Machine-learning estimates, not calculations

Within ML-HSE06, Se on O's site next to interstitial Fe in monoclinic HfO2 in P21/c is found to have an E_b (Se_O (q = 0) + Feᵢ (q = +1) ⇌ (Se_O-Feᵢ) (q = +1), positive if bound) of 0.37 eV.